orthorhombic MnZn4Cu2NiMo2 (Cmc2_1)
functional: ML-r²SCAN
plasma energy: 3.0 eV

orthorhombic La3Ni3Pd7 (Amm2)
functional: ML-r²SCAN
plasma energy: 2.5 eV